| compound | symmetry | method | distance to the next conduction band of its spin [eV] |
|---|---|---|---|
| PbEuBr4 | C2/c, #15 | ML-r2SCAN+rVV10 | 0.25 |
| MgMnNiSeS2O8 | P2221 | ML-DFT-r2SCAN | 0.01 |
| CsTlMnBr4 | P21/m, #11 | ML-r2SCAN+U+rVV10 | 0.08 |
| FeSeO5 | P-1, #2 | ML-r2SCAN+U | 0.19 |
| VSbO3 | P-1, #2 | ML-r2SCAN+U | 0.19 |
| NiCo(SeO4)2 | P-3m1, #164 | ML-r2SCAN+U | 0.43 |
| Ni2ScPO6 | R3, #146 | ML-r2SCAN+U | 0.05 |
| TlUH2Br8 | P-1, #2 | ML-r2SCAN+rVV10 | 0.03 |
| SrZn30FeO32 | P4/mmm | ML-r2SCAN+U | 1.63 |
| Gd2H4Se | R-3m, #166 | ML-DFT-r2SCAN | 0.10 |
| Mg6MoSe4O4 | I4cm, #108 | ML-r2SCAN+U | 0.76 |
| CsFe(TeO4)2 | P-1, #2 | ML-r2SCAN+U | 0.57 |
| FeRe2O9 | Cmc21, #36 | ML-r2SCAN+U+rVV10 | 0.02 |
| ordered Al1.75In0.25Cr3O12 | I212121, #24 | ML-r2SCAN+U | 0.02 |
| Ti5Cr2RhWO17 | P-3, #147 | ML-r2SCAN+U | 0.04 |
| Rb2ErNpSe4 | P2/m, #10 | ML-r2SCAN+rVV10 | 0.08 |
| U2Ge2MoCl17 | P1 | ML-r2SCAN+U+rVV10 | 0.05 |
| MnClPO3 | P21/c, #14 | ML-r2SCAN+U | 0.02 |
| C20H26CuN4O8 | P-1, #2 | ML-r2SCAN+rVV10 | 0.90 |
| CoTcCl6 | C2/m, #12 | ML-r2SCAN+U+rVV10 | 0.03 |
| CrHfO5 | Pnma, #62 | ML-r2SCAN+U | 0.01 |
| GeMoO4 | I41md | ML-r2SCAN+U | 0.86 |
| Rb3Y3USe8 | R-3m, #166 | ML-r2SCAN+rVV10 | 0.08 |
| Pb10CuZn4Mo5O30 | C2/m, #12 | ML-DFT-r2SCAN | 0.73 |